Estimates, from a fitted model

For each compound: ML-estimated hardness [GPa]; ML-estimated bulk modulus K [GPa]; ML-estimated atomic volume Ω [Å³ per atom]; ML-estimated formation enthalpy [eV/atom]
Pd0.9845Ir0.0304Te2 = 1.7, 64, 24, -0.31
ClGaFe2 = 3.0, 58, 16.2, -0.43
Ca3Li2Ge2 = 2.7, 41, 24, -0.62
AlN0.8As0.2 = 13, 160, 12.3, -1.32
Cr0.93Fe0.07 = 6.8, 180, 11.9, 0.09
CrMo2S = 6.9, 190, 14.2, -0.30
Ti0.4W0.6C = 30, 350, 10.3, -0.51
Ti0.54Ta0.22Nb0.024V0.216C = 34, 270, 10.3, -0.82
Nb2Lu = 2.9, 110, 21, -0.03
Rh8.67Fe0.33S8 = 7.1, 160, 15.4, -0.49
Nb17Ge31 (P-4n2) = 9, 160, 16.3, -0.39
Ti0.852Nb0.0952Mg0.1428Al0.91 = 4.3, 110, 16.7, -0.38
ZnSn = 1.2, 54, 22, -0.02